Approximate values from a learned model (not calculations).

Compound  Theory  Remark  Dens. [g/cm^3]
amorphous Ge56Mo44 oxide  ML-r2SCAN+rVV10  a learned potential made the glass  4.09
amorphous Mo45Ni55  ML-r2SCAN  a learned potential made the glass  9.74
amorphous Bi20.2Ge16.5O63.3  ML-r2SCAN+rVV10  a learned potential made the glass  6.91
amorphous Si84Y16 oxynitride with 51% N  ML-r2SCAN+rVV10  a learned potential made the glass  3.23
amorphous Ni46Ti41Si13 oxide  ML-r2SCAN+rVV10  a learned potential made the glass  4.24
amorphous Zn72W19Hf9 oxide  ML-r2SCAN+rVV10  a learned potential made the glass  6.42
amorphous silver-tellurium (53 at.% Ag and 47 at.% Te)  ML-r2SCAN+rVV10  a learned potential made the glass  7.53
amorphous Ba57Te43 oxide  ML-r2SCAN+rVV10  a learned potential made the glass  5.30